Approximate values from a learned model for possibly hypothetical materials (not first-principles results).

When the (001) surface of CuNaBr4 (I-4) is calculated with ML-r²SCAN+rVV10, the γ_surf is 0.15 J/m². We ran ML-r2SCAN meta-GGA on the (110) face of La₃VSi₆O₁₈ (P1) and found that its γ_surf is 0.92 J/m². When the (331) face of WFe (Fd3̄m) is calculated with ML-r2SCAN meta-GGA, the γ_surf is 3.13 J/m². When the (111̄) face of K₂SbF₅ (Cm) is calculated with ML-r2SCAN meta-GGA, the γ_surf is 0.24 J/m². When the (001) surface of Al3Te2Se2 (C2/m) is calculated with ML-r²SCAN+rVV10, the γ_surf is 0.26 J/m². We ran ML-r2SCAN meta-GGA on the (114) face of SrPdGe₃ (I4mm) and found that its γ_surf is 0.82 J/m². When the (110) surface of LiHg2GaSe4 (I-4) is calculated with ML-r2SCAN meta-GGA, the γ_surf is 0.33 J/m². We ran ML-r²SCAN+rVV10 on the (100) face of MgSrPH (P2₁/c) and found that its γ_surf is 0.74 J/m². We ran ML-r2SCAN meta-GGA on the (131) face of TiCoGa₂ (Cmcm) and found that its γ_surf is 1.71 J/m². We ran ML-DFT (PBEsol) on the (001) face of Y₅Ir₄Pd (P4/mmm) and found that its γ_surf is 1.54 J/m². We ran ML-r2SCAN meta-GGA on the (001) face of Ba₇Mn(O₂)₈ (I4mm) and found that its γ_surf is 0.35 J/m². We ran ML-r2SCAN meta-GGA on the (010) face of Ta₃₅WN₁₈ (Cm) and found that its γ_surf is 3.09 J/m².